Machine-learning estimates, not calculations

[ML-HSE06] hafnon, HfSiO4, Zn substituting for Hf in the first coordination shell of Lu at a site normally held by Si: binding energy (attraction positive) for Lu_Si(-1) + Zn_Hf(-1) → Lu_Si–Zn_Hf(-2) = 0.76 eV
[ML-estimated HSE06] beta-Ga2O3, nearest-neighbor pair of cadmium replacing a gallium atom and substitutional calcium on the gallium sublattice: fixed-charge binding energy (q = +1) = 0.37 eV
[ML-predicted HSE06] zinc-blende GaAs, I on As's site next to Re on Ga's site: energy released by the reaction I_As(+2) + Re_Ga(-1) → I_As–Re_Ga(+1) = 1.06 eV
[estimated HSE06] hexagonal GaN, Be replacing a Ga atom paired with Ta on the Ga site: binding energy for Be_Ga(-1) + Ta_Ga(+2) → Be_Ga–Ta_Ga(+1) = 1.09 eV
[estimated HSE06] hexagonal La2O3, Be_La substitution paired with Sb substituting for La: defect-pair binding energy for Be_La(+1) + Sb_La(+2) → Be_La–Sb_La(+3) = 0.59 eV
[surrogate HSE06] wurtzite ZnO, O interstitial beside N at an O site: neutral-state association energy = 0.58 eV
[ML-estimated HSE06] alpha-Al2O3 [R-3c], Cl at an O site paired with interstitial O: equilibrium binding energy at mid-gap = 1.16 eV
[ML-HSE06] α-quartz SiO2, Ca on Si's site next to Te on O's site: stabilization energy of the pair in Ca_Si(0) + Te_O(0) → Ca_Si–Te_O(0) = 4.7 eV
[ML-estimated HSE06] cuprite Cu2O, P substituting for O and an extra H atom between lattice sites side by side: association energy for P_O(-1) + H_i(+1) → P_O–H_i(0) = 1.37 eV
[estimated HSE06] bixbyite In2O3 [Ia-3], substitutional P on the In sublattice next to Sb at an In site: stabilization energy of the pair in P_In(0) + Sb_In(+2) → P_In–Sb_In(+2) = 0.63 eV
[ML-predicted HSE06] diamond, O on C's site next to interstitial K: equilibrium binding energy at mid-gap = 1.97 eV
[surrogate HSE06] zinc-blende AlAs [F-43m], Ti_Al-Ti_Al complex: binding energy (positive if they attract) (between neutral defects) = 0.22 eV
[ML-estimated HSE06] 4H-SiC [P63mc], F_i interstitial beside a Be atom at an interstitial site: pair binding energy at total charge -1 = 0.61 eV
[estimated HSE06] polar orthorhombic HfO2, C on Hf's site next to Li on Hf's site: pair binding energy (C_Hf(-2) + Li_Hf(-3) → C_Hf–Li_Hf(-5)) = -0.16 eV
[surrogate HSE06] silicon, Pt on Si's site next to interstitial Fe: fixed-charge binding energy for Pt_Si(0) + Fe_i(+1) → Pt_Si–Fe_i(+1) = 0.71 eV
[ML-predicted HSE06] monoclinic ZrO2, Mg on Zr's site next to Mn on Zr's site: fixed-charge binding energy for Mg_Zr(0) + Mn_Zr(0) → Mg_Zr–Mn_Zr(0) = 0.61 eV
[ML-HSE06] zinc-blende CdTe, B at a site normally held by Cd and a vacancy on the Te sublattice on neighbouring sites: binding energy (positive if they attract) (B_Cd(+1) + v_Te(+2) → B_Cd–v_Te(+3)) = -0.56 eV
[estimated HSE06] wurtzite BeO, B_Be-Ta_Be complex: binding energy (positive if they attract) (Fermi level at mid-gap) = -0.27 eV
[estimated HSE06] 2H-MoS2, 1NN complex of a single F interstitial with Ti at a site normally held by Mo: complex binding energy, Ti_Mo(-1) + F_i(-1) → Ti_Mo–F_i(-2) = -0.13 eV
[surrogate HSE06] HfZrO4 [Pc], tungsten in place of one hafnium atom beside a tantalum atom occupying a zirconium site, an ordered alloy: defect-pair binding energy for Ta_Zr(+1) + W_Hf(0) → Ta_Zr–W_Hf(+1) = 0.16 eV
[surrogate HSE06] ZrSiO4 [I41/amd], In on Zr's site next to P on O's site: binding energy of the pair in charge state 0 = 0.73 eV
[estimated HSE06] In0.5Ga0.5As, with In and Ga in alternate (001) planes (the real alloy is mostly random), one Mg atom in place of a host Ga atom and Fe at an interstitial site on neighbouring sites: complex binding energy, Mg_Ga(-1) + Fe_i(+1) → Mg_Ga–Fe_i(0) = 0.47 eV
[surrogate HSE06] InGaZnO4 [P2/m], Mg_Ga-H_i complex, an ordered alloy: binding energy (positive if they attract) (between neutral defects) = 3.2 eV
[ML-predicted HSE06] zinc-blende SiGe [F-43m], 1NN complex of a single P atom replacing Ge with a single S atom replacing Ge, an ordered alloy: binding energy (positive if they attract) (Fermi level at the conduction band's bottom) = 0.46 eV